ML estimates for known or invented materials (not simulated directly).

With ML-r²SCAN, we obtain for a (10-11) slab of Y2Co3Ga [R-3m] a γ_surf of 1.47 J/m^2.
Calculations on a (0001) slab of Ti2BeB3 [P6/mmm] with ML-r²SCAN yield a γ_surf of 3.57 J/m^2.